# A fitted model's guesses

According to ML-r2SCAN+rVV10, the lithium phosphate (010)–copper(111) interface has an equilibrium interface separation deq of 2.42 Å. At the ML-r2SCAN+rVV10 level, the tantalum pentoxide (110)–ruthenium(0001) interface shows an equilibrium interface separation deq of 2.06 Å. According to ML-r2SCAN+rVV10, the hafnium disilicide (111)–gold(111) interface has an equilibrium interface separation deq of 1.75 Å. At the ML-r2SCAN+rVV10 level, Al(111) on BaWO4(001) (scheelite structure) shows an equilibrium interface separation deq of 2.12 Å. According to ML-r2SCAN+rVV10, the iridium monosilicide (011)–copper(001) interface has an equilibrium interface separation deq of 1.61 Å. At the ML-r2SCAN+rVV10 level, the Zr-terminated zirconium tin carbide (0001)–CuAu(101) interface shows an equilibrium interface separation deq of 2.33 Å. At the ML-r2SCAN+rVV10 level, the divanadium carbide (111)–gallium(010) interface shows an equilibrium interface separation deq of 1.17 Å. At the ML-r2SCAN+rVV10 level, NiAl(110) on MoO3(100) (molybdite structure) shows an equilibrium interface separation deq of 1.48 Å. At the ML-r2SCAN+rVV10 level, the yttrium orthoaluminate (001)–platinum(001) interface shows an equilibrium interface separation deq of 1.88 Å. According to ML-r2SCAN+rVV10, the Sr-terminated SrVO3(001)–osmium(0001) interface has an equilibrium interface separation deq of 3.26 Å. According to ML-r2SCAN+rVV10, the lanthanum oxychloride (001)–copper(001) interface has an equilibrium interface separation deq of 2.49 Å. At the ML-r2SCAN+rVV10 level, the B-terminated rhenium diboride (0001)–rhodium(001) interface shows an equilibrium interface separation deq of 1.58 Å.